Formula, Symmetry, Functional, Effective mass (holes) [m0]
VMnSi4, P6422, ML-r²SCAN, 1.55
MgBe2H6, P1, ML-r²SCAN, 1.77